# Neural-network predictions for known or invented materials

Calculations on Sr<sub>2</sub>Zn<sub>5</sub>Ni<sub>2</sub>MoO<sub>12</sub> (P1, triclinic) with ML-r2SCAN+U, with HSE06's ε∞ yield a static permittivity of 14.2. Calculations on Pm-3m CoGa(110) on P63mc AlN(10-10) with ML-r2SCAN+rVV10 with HSE06 band edges (remark: this method failed a lab check) yield an electron barrier of 2.99 eV.